Machine-learning estimates, not calculations

When a film of tetragonal K2HgO2(001) on tetragonal SrWO4(001) is calculated with ML-predicted r2SCAN+rVV10, the work of separation W_sep is 0.43 J/m^2.
When a film of bcc W(111) on cubic KCl(100) is calculated with ML-predicted r2SCAN+rVV10 (remark: this method failed a lab check: work of separation), the work of separation W_sep is 0.53 J/m^2.
We ran ML-predicted r2SCAN+rVV10 on a film of trigonal BaMg2Sb2(0001) on tetragonal BaTe3(101) and found that its work of separation W_sep is 0.62 J/m^2.
We ran ML-predicted r2SCAN+rVV10 on a film of antifluorite Rh2P(111) on orthorhombic BaB2Se6(001) (remark: this method failed a lab check: work of separation) and found that its work of separation W_sep is 0.9 J/m^2.